Surrogate-model predictions

monoclinic zirconium oxide, Sr-Sn pair (Sr_Zr–Sn_Zr)
functional: ML-HSE06
remark: shallow levels aren't counted
(+1/0) defect level above the top of the valence band: 0.41 eV

β-gallia, Te-Li pair (Te_O–Li_Ga)
functional: estimated HSE06
remark: shallow levels aren't counted
(-1/-2) defect level above the top of the valence band: 2.82 eV

2H-tungsten disulphide in P6_3/mmc, Si-Nb pair (Si_W–Nb_W)
functional: ML-predicted HSE06
remark: shallow levels aren't counted
(-2/-3) defect level below the bottom of the conduction band: 0.23 eV

α-quartz germanium oxide in P3_121, Cd hopping between interstitial positions, charge state +2
functional: surrogate r²SCAN
migration barrier: 0.28 eV

alpha-aluminium oxide in R-3c, Zr-Be pair (Zr_Al–Be_Al)
functional: ML-estimated HSE06
remark: shallow levels aren't counted
acceptor ionization energy (0/-1): 6.58 eV

4H-silicon carbide, Mn-F pair (Mn_Si–F_C)
functional: surrogate HSE06
association energy (E_F = E_v + E_g/2, energy released on pairing): 1.72 eV

tetragonal strontium titanium oxide in I4/mcm, Ni hopping between interstitial positions, charge state +2
functional: ML-predicted r²SCAN
migration barrier: 1.94 eV

rock-salt magnesia in Fm-3m, N hopping between interstitial positions, charge state 0
functional: ML-estimated r²SCAN
migration barrier: 1.45 eV

zircon-type ZrSiO4, Mg-C pair (Mg_Zr–C_Si)
functional: estimated HSE06
association energy (C_Si• + Mg_Zr• → (C_Si-Mg_Zr)••, energy released on pairing): 0.59 eV

wurtzite GaN in P63mc, Mg on Ga's site next to interstitial C
functional: estimated HSE06
association energy (Mg_Ga′ + C_i• → (Mg_Ga-C_i)×, energy released on pairing): 0.99 eV

monoclinic HZO (HfZrO4) in Pc, O-Li pair (O_i–Li_i), an ordered alloy
functional: surrogate HSE06
association energy (Fermi level at the host's own trapped hole's level, energy released on pairing): -0.75 eV

baddeleyite-type hafnium dioxide, Y-P pair (Y_Hf–P_Hf)
functional: ML-HSE06
remark: shallow levels aren't counted
(-2/-4) defect level above the top of the valence band: 5.29 eV